{"compound": "YVPd(110) slab", "space_group": "Cmcm, no. 63", "method": "ML-RPBE", "RPBE adsorption energy of CH₃ [eV]": 0.18}
{"compound": "AgCaP(10-10) slab", "space_group": "P6₃/mmc, no. 194", "method": "ML-RPBE", "Ead of O using RPBE [eV]": 0.12}
{"compound": "NbB₂(10-11) slab", "space_group": "P6/mmm, no. 191", "method": "ML-RPBE", "RPBE adsorption energy of OH [eV]": -0.49}
{"compound": "ordered Rb₀.₈K₀.₂F(310) slab", "space_group": "I4/m, no. 87", "method": "ML-r²SCAN", "H adsorption energy (r2SCAN) [eV]": 1.18}
{"compound": "Ti2BC", "space_group": "R-3m", "system": "(01-18) surface", "method": "ML-RPBE", "Ead of H using RPBE [eV]": -1.01}
{"compound": "Ag4SbS5", "space_group": "I4/m", "system": "(110) surface", "method": "ML-RPBE", "Ead of O using RPBE [eV]": 1.69}
{"compound": "CaSc₂S₄(310) slab", "space_group": "Fd-3m, no. 227", "method": "ML-RPBE", "Ead of H using RPBE [eV]": 0.54}
{"compound": "V₆Cr₃₉CuGe₂Pt₇(0001) slab", "space_group": "P-3m1, no. 164", "method": "ML-RPBE", "RPBE adsorption energy of OH [eV]": 0.16}
{"compound": "Co₇B₃(10-10) slab", "space_group": "P6₃mc, no. 186", "method": "ML-RPBE", "RPBE adsorption energy of CH₃ [eV]": 0.43}
{"compound": "Hf₂₁VC₁₈(110) slab", "space_group": "Imma, no. 74", "method": "ML-BEEF-vdW, on RPBE's structures", "E_ads(H) from BEEF-vdW [eV]": -0.89}
{"compound": "Ti6AuC4", "space_group": "Cmcm", "system": "(010) surface", "method": "ML-r²SCAN", "N adsorption energy (r2SCAN) [eV]": -2.53}
{"compound": "La₃Zn₂₂(100) slab", "space_group": "I4₁/amd, no. 141", "method": "ML-r²SCAN", "OOH adsorption energy using the regularized-restored SCAN (r²SCAN) functional [eV]": 1.92}
{"compound": "FeNi₃Si₈(103) slab", "space_group": "Immm, no. 71", "method": "ML-BEEF-vdW, on RPBE's structures", "CO adsorption energy (BEEF-vdW) [eV]": -1.02}
{"compound": "Fe5CoGa2", "space_group": "Pbam", "system": "(010) surface", "method": "an ML model of the study of adsorption in HSE06+D4 (starting from r2SCAN's structures)", "ΔE_ads(CH₃) at the HSE06-D4 level [eV]": 0.30}
{"compound": "PrAu₃Al₂(0001) slab", "space_group": "P6₃/mmc, no. 194", "method": "an ML model of the study of adsorption in HSE06 (starting from r2SCAN's structures)", "E_ads(H) from HSE06 [eV]": -0.42}
{"compound": "ZrNiAg₂(001) slab", "space_group": "Pnma, no. 62", "method": "ML-r²SCAN", "S adsorption energy (r2SCAN) [eV]": -2.08}
{"compound": "V₂GaBi(0001) slab", "space_group": "P6₃/mmc, no. 194", "method": "ML-RPBE", "Ead of N using RPBE [eV]": -1.79}
{"compound": "SrRhGa2", "space_group": "R-3m", "system": "(01-12) surface", "method": "ML-RPBE", "Ead of C using RPBE [eV]": 3.03}
{"compound": "MgMo6Se8", "space_group": "P1", "system": "(001) surface", "method": "an ML model of the study of adsorption in HSE06+D4 (starting from r2SCAN+rVV10's structures)", "O adsorption energy (HSE06+D4) [eV]": 0.64}
{"compound": "Cu₂ZnTiSe₄(110) slab", "space_group": "P-42m, no. 111", "method": "ML-RPBE", "RPBE adsorption energy of CO [eV]": -0.79}
{"compound": "ScMgPt₂Ga₂(01-11) slab", "space_group": "P-3m1, no. 164", "method": "ML-RPBE", "Ead of O using RPBE [eV]": -1.13}
{"compound": "YAu2Si3", "space_group": "C2/m", "system": "(11-3) surface", "method": "ML-RPBE", "Ead of H using RPBE [eV]": -0.29}
{"compound": "PrHfSbO₆(2-1-12) slab", "space_group": "P312, no. 149", "method": "an ML model of the study of adsorption in HSE06+D4 (starting from r2SCAN's structures)", "H adsorption energy (HSE06+D4) [eV]": -0.89}
{"compound": "SnVO₄(100) slab", "space_group": "Cmmm, no. 65", "method": "ML-RPBE", "RPBE adsorption energy of OH [eV]": 0.38}
{"compound": "Yb₆Hf₂TaMo₂Au₃(111) slab", "space_group": "Pmm2, no. 25", "method": "ML-r²SCAN", "H adsorption energy (r2SCAN) [eV]": -1.05}
{"compound": "RbLiGe(001) slab", "space_group": "C2/m, no. 12", "method": "ML-RPBE", "Ead of H using RPBE [eV]": 0.06}
{"compound": "V₆PtCo(100) slab", "space_group": "Pm-3, no. 200", "method": "ML-r²SCAN", "H adsorption energy (r2SCAN) [eV]": -1.03}
{"compound": "Ni6CuAl5", "space_group": "Immm", "system": "(011) surface", "method": "ML-RPBE", "Ead of H using RPBE [eV]": -0.44}
{"compound": "Ca₂In₃(131) slab", "space_group": "Fdd2, no. 43", "method": "an ML model of the study of adsorption in HSE06 (starting from r2SCAN's structures)", "E_ads(H) from HSE06 [eV]": -0.40}
{"compound": "SrLaIr₄Ga₄(105) slab", "space_group": "P4/mmm, no. 123", "method": "ML-RPBE", "Ead of H using RPBE [eV]": -0.63}
{"compound": "Y₂Al₅Ni₆Ge₃(101) slab", "space_group": "I4/m, no. 87", "method": "an ML model of the study of adsorption in HSE06+D4 (starting from r2SCAN's structures)", "H adsorption energy (HSE06+D4) [eV]": -0.84}
{"compound": "ErPdIn", "space_group": "P-62m", "system": "(30-31) surface", "method": "ML-RPBE", "RPBE adsorption energy of OH [eV]": -1.62}